compound & symmetry & method & rate of change of the band gap with pressure [meV/GPa] \\
\hline
BaCd$_2$P$_2$O$_8$ & R$\bar{3}$ & ML-r²SCAN & 50 \\